Sr(001)/ZnF2(100) (rutile type) by ML-r2SCAN+rVV10 with HSE06 band edges -> electron barrier 0.3 eV
melt-quenched amorphous Fe73H12N15 (density 2.191 g/cm³) by ML-r²SCAN (remark: a learned potential made the glass) -> static dielectric constant 13
Ti5NaSe8 (space group C2/m) by ML-r²SCAN -> formation energy -1.4 eV per atom
Ti3C2 (space group Fddd), V_C^× defect, μ_C at the C-rich limit by ML-r²SCAN -> formation energy 2.6 eV
InTaO4 (space group Cmmm), (021) surface, from the bulk band edges by ML-r²SCAN -> ionization potential 7.5 eV
TiRu gate on Al2O3 by ML-r²SCAN (remark: a learned potential made the glass; this method failed a lab check) -> effective work function 3.9 eV
RuV gate on ZrO2 by ML-r²SCAN (remark: a learned potential made the glass) -> unrelaxed work of separation 3.0 J/m²
Pb2Rh3IrGa4Mg (space group P-62m) by ML-r²SCAN -> formation energy -0.4 eV per atom
I-42d CuGaTe2(110) on P63mc CdSe(10-10) by ML-r2SCAN+rVV10 with HSE06 band edges -> valence offset (film less substrate) 1.1 eV
LuGeO4 (space group P2/c), temperature: 300 K by ML-r2SCAN+U -> isotopically pure lattice thermal conductivity 7 W/(m K)
AgRu5 (space group C2/m) by ML-r²SCAN -> bulk modulus 246 GPa
IrBaSi2 (space group Cmcm), (010) facet by ML-r2SCAN+rVV10 -> work function 1.8 eV